tetragonal Co3AlSc2 in No. 83
functional: ML-r2SCAN
predicted band-gap energy: 0.00 eV